Machine-learning estimates for possibly hypothetical materials (not calculations):

* CoBO3 in C2/c: ML-r2SCAN mean lattice thermal conductivity with one isotope of each element at 300 K by the Boltzmann equation in r2SCAN 67 W/(m K)
* Ca₃RhLuS₆ in R3̄c, evaluated at temperature T = 300 K: ML-r2SCAN+U isotopically pure lattice thermal conductivity 1.71 W/(m K)
* SrSb₂Te₄ in R3̄m, evaluated at temperature T = 300 K: ML-r2SCAN isotopically pure lattice thermal conductivity 1.47 W/(m K)
* Sr₃AlGaAs₄ in C2/c, evaluated at temperature T = 300 K: ML-r2SCAN+rVV10 isotopically pure lattice thermal conductivity 1.67 W/(m K)
* Na₂CoTe₂ in Ibam, evaluated at temperature T = 300 K: ML-r2SCAN isotopically pure lattice thermal conductivity 0.90 W/(m K)
* K₄Al₉Sn₃GeB₃P₁₆ in C2/m, evaluated at temperature T = 300 K: ML-r2SCAN isotopically pure lattice thermal conductivity 3.4 W/(m K)
* Sr₂SnP₄ in P2₁/c, evaluated at temperature T = 300 K: ML-r2SCAN+U isotopically pure lattice thermal conductivity 2.29 W/(m K)
* Sr₂YNbO₆ in I4/m, evaluated at temperature T = 300 K: ML-r2SCAN isotopically pure lattice thermal conductivity 2.12 W/(m K)